According to ML-r²SCAN+rVV10, the interface between Ir(001) and VSi-terminated A15-type V3Si(001) (remark: this method failed a lab check) has an interface separation energy of 5.93 J/m2.